Rough figures, taken from calculations and perturbed at random.

Q: What is the approximate r²SCAN solute-vacancy binding energy (positive if they attract) for the Pt–vacancy pair moving on the Ir sublattice in fcc iridium? A: 0.23 eV.
Q: What is the approximate r²SCAN solute-vacancy binding energy (positive if they attract) for the Cr–vacancy pair moving on the Ta sublattice in bcc tantalum? A: about 0.2 eV.
The approximate r²SCAN number for the solute-vacancy binding energy (positive if they attract) of the Mo–vacancy pair moving on the Ag sublattice in fcc silver is about 0.01 eV.
Next is Mg migration by the vacancy mechanism in Ru (P63/mmc, hcp, on Ru's site, paired with a vacancy of Ru), where approximate r²SCAN puts the solute-vacancy binding energy (positive if they attract) at about 0.36 eV.
With approximate r²SCAN, the solute-vacancy binding energy (positive if they attract) for the Ga–vacancy pair moving on the Nb sublattice in bcc niobium is 0.36 eV.
Going by approximate r²SCAN, the solute-vacancy binding energy (positive if they attract) for Zr migration by the vacancy mechanism in Cu (Fm-3m, fcc, on Cu's site, paired with a vacancy of Cu) should be 0.39 eV.
Modelling the Ge–vacancy pair moving on the Ti sublattice in hcp titanium with approximate r²SCAN, one finds that the solute-vacancy binding energy (positive if they attract) is 0.18 eV.
What does approximate r²SCAN give for the solute-vacancy binding energy (positive if they attract) of the Ti–vacancy pair moving on the Rh sublattice in fcc rhodium? about -0.06 eV.
If you need the solute-vacancy binding energy (positive if they attract) for Pt migration by the vacancy mechanism in W (Im-3m, bcc, on W's site, paired with a vacancy of W), approximate r²SCAN gives 0.8 eV.
With approximate r²SCAN, the solute-vacancy binding energy (positive if they attract) for the Cr–vacancy pair moving on the Ir sublattice in fcc iridium is -0.2 eV.
The approximate r²SCAN result for the solute-vacancy binding energy (positive if they attract) of the Ru–vacancy pair moving on the Ti sublattice in hcp titanium is 0.29 eV.
The value we adopt for the approximate r²SCAN solute-vacancy binding energy (positive if they attract) of the Ge–vacancy pair moving on the Ni sublattice in fcc nickel is about 0.27 eV.
We report the approximate r²SCAN solute-vacancy binding energy (positive if they attract) for the Ga–vacancy pair moving on the Ti sublattice in hcp titanium as 0.2 eV.
Applied to Ru migration by the vacancy mechanism in Al (Fm-3m, fcc, on Al's site, paired with a vacancy of Al), approximate r²SCAN gives the solute-vacancy binding energy (positive if they attract) as 0.0 eV.
The approximate r²SCAN result for the solute-vacancy binding energy (positive if they attract) of the Pd–vacancy pair moving on the Ag sublattice in fcc silver is about 0.01 eV.
